These calculated values have been blurred a little, so none is exact

{"compound": "wurtzite AlN", "space_group": "P63mc", "system": "Ca on Al's site next to a vacancy of Al", "method": "approximate HSE06", "remark": "Ca_Al–v_Al can rearrange into a lower defect", "(−3/−2) defect level above the top of the valence band [eV]": 2.55}
{"compound": "α-aluminium oxide", "system": "Ga_Al–C_O complex", "method": "approximate HSE06", "(+2/+3) defect level above the top of the valence band [eV]": 2.18}
{"compound": "diamond cubic silicon", "space_group": "Fd-3m", "system": "V_Si–As_Si complex", "method": "approximate HSE06", "(−1/0) defect level above the top of the valence band [eV]": 0.9}
{"compound": "monoclinic zirconium oxide", "system": "N_O–C_O complex", "method": "approximate HSE06", "remark": "a level of C_O–N_O may be missing", "(−3/+1) defect level above the top of the valence band [eV]": 3.78}